Output of a DFT surrogate for known or invented materials (not calculations):

| Crystal | Space group | Functional | Result |
|---|---|---|---|
| C22H20N2O18W2 | P-1 | ML-r2SCAN+rVV10 shifted to the HSE06 gap | Abbe number 14 |
| Ni2ZrZn6 | P6/mmm | ML-DFT (r2SCAN) | hydrostatic bulk modulus 126 GPa |
| NbB(111)/Te2SO7(010) | - | ML-r2SCAN+rVV10 | shortest distance across 1.9 Å |
| Ti5Si2Sn | I4/mcm | ML-DFT (r2SCAN) | absorption of a small sphere in water (400 to 700 nm) 15 μm²/μm³ |